Surrogate-model predictions

Fd-3m YNi2(111) on F-43m TaRuSb(110); ML-estimated r²SCAN+rVV10 (remark: this method failed a lab check: work of separation); work of separation: 3.2 J m⁻²
Pm-3m LiTl(110) on P21/c As2S3(010); ML-estimated r²SCAN+rVV10 (remark: this method failed a lab check: work of separation); work of separation: 0.68 J m⁻²